Surrogate-model predictions (not first-principles results).

Calculations on the strontium gallium silicide SrGa4Si2 in Cmmm with ML-r2SCAN yield an ε″ (interband, 1 eV) of 49.8.